Estimates, from a fitted model

Columns: ML-estimated Debye temperature θ_D [K]; ML-estimated thermal conductivity [W/(m K)]
Cu4Cd2GeS6 | 282 1.53
Ti0.7V0.3B1.97 | 1157 72
Rh12La2As7 (space group P63/m, #176) | 305 6.3
Mn3Al2(SnSe4)3 | 204 1.18
Mn2Gd3O6 (space group P63/m, #176) | 380 2.58
Be3I10Ge | 128 0.84
Ni3Fe4V6O24 | 500 3.60
Zn0.99Mn0.01S | 339 15.6
AlNiLa | 260 8.5
Rh0.33Ir0.75Ge | 238 7.5
SmSi4Pd3Pt | 320 18.2
thulium trihydride | 426 7.2
Be3Ga2P4 | 548 11.8
MoTe1.57Se0.43 | 214 12.6
ZnGeSb2 | 259 7.4
HgNi2YCa | 236 27.4